According to ML-r2SCAN+rVV10, a-Te0.53Ge0.3Sb0.17 (remark: a learned potential made the glass) has a formation energy E_f of 0.05 eV atom⁻¹.

According to ML-r2SCAN+rVV10, amorphous Ge25Sb26Se26Te23 (remark: a learned potential made the glass) has a formation energy E_f of -0.03 eV atom⁻¹.

At the ML-r2SCAN+rVV10 level, a-ZrSiTiOx (Zr:Si:Ti = 68:21:11) (remark: a learned potential made the glass) shows a formation energy E_f of -3.47 eV atom⁻¹.

According to ML-r2SCAN+rVV10, a-Mg0.92Zr0.08Ox (remark: a learned potential made the glass) has a formation energy E_f of -2.92 eV atom⁻¹.

According to ML-r2SCAN+rVV10, a-Hf0.57Si0.22La0.21Ox (remark: a learned potential made the glass) has a formation energy E_f of -3.59 eV atom⁻¹.

According to ML-r2SCAN+rVV10, a-Te0.8W0.2Ox (remark: a learned potential made the glass) has a formation energy E_f of -1.37 eV atom⁻¹.

According to ML-r2SCAN+rVV10, amorphous zinc indium gallium oxide (In/(Zn+In+Ga) = 0.28, Ga/(Zn+In+Ga) = 0.13) (remark: a learned potential made the glass) has a formation energy E_f of -1.68 eV atom⁻¹.

According to ML-r2SCAN+rVV10, amorphous silicon boron lanthanum oxynitride (Si0.62B0.26La0.12O0.868N0.628) (remark: a learned potential made the glass) has a formation energy E_f of -2.13 eV atom⁻¹.

At the ML-r2SCAN+rVV10 level, a-Se0.44Ge0.36Si0.2 (remark: a learned potential made the glass) shows a formation energy E_f of -0.12 eV atom⁻¹.

At the ML-r2SCAN+rVV10 level, amorphous silicon barium oxynitride (Si0.9Ba0.1O0.454N0.964) (remark: a learned potential made the glass) shows a formation energy E_f of -1.66 eV atom⁻¹.

At the ML-DFT (r2SCAN) level, Fe0.52Mg0.37Ti0.11 metallic glass (remark: a learned potential made the glass) shows a formation energy E_f of 0.12 eV atom⁻¹.

At the ML-r2SCAN+rVV10 level, amorphous Si55N34La11 oxide (remark: a learned potential made the glass) shows a formation energy E_f of -2.57 eV atom⁻¹.

According to ML-DFT (r2SCAN), Co0.76Hf0.13Si0.11 metallic glass (remark: a learned potential made the glass) has a formation energy E_f of -0.11 eV atom⁻¹.

According to ML-r2SCAN+rVV10, a-Si0.63La0.3B0.07Ox (remark: a learned potential made the glass) has a formation energy E_f of -3.20 eV atom⁻¹.

According to ML-DFT (r2SCAN), Ca0.59Ta0.41 metallic glass (remark: a learned potential made the glass) has a formation energy E_f of 0.31 eV atom⁻¹.

At the ML-r2SCAN+rVV10 level, melt-quenched amorphous Si₀.₂₈C₀.₅₅H₀.₁₇ (ρ = 1.357 g/cm³) (remark: a learned potential made the glass) shows a formation energy E_f of 0.39 eV atom⁻¹.

At the ML-r2SCAN+rVV10 level, a-Al0.65Ti0.31Ta0.04Ox (remark: a learned potential made the glass) shows a formation energy E_f of -3.24 eV atom⁻¹.

At the ML-r2SCAN+rVV10 level, amorphous Ni66Al30Y4 oxide (remark: a learned potential made the glass) shows a formation energy E_f of -2.25 eV atom⁻¹.

According to ML-r2SCAN+rVV10, amorphous Zr83Ti17 oxide (remark: a learned potential made the glass) has a formation energy E_f of -3.61 eV atom⁻¹.

According to ML-r2SCAN+rVV10, a-Sn0.67Ga0.19Zr0.14Ox (remark: a learned potential made the glass) has a formation energy E_f of -2.05 eV atom⁻¹.

At the ML-DFT (r2SCAN) level, Co0.7Al0.14Hf0.11B0.05 metallic glass (remark: a learned potential made the glass) shows a formation energy E_f of -0.09 eV atom⁻¹.

At the ML-DFT (r2SCAN) level, Ti0.39Cu0.38Hf0.23 metallic glass (remark: a learned potential made the glass) shows a formation energy E_f of 0.00 eV atom⁻¹.

According to ML-r2SCAN+rVV10, a-Al0.69Hf0.2La0.11Ox (remark: a learned potential made the glass) has a formation energy E_f of -3.41 eV atom⁻¹.

According to ML-r2SCAN+rVV10, a-Te0.37As0.32Se0.24Mg0.07 (remark: a learned potential made the glass) has a formation energy E_f of -0.06 eV atom⁻¹.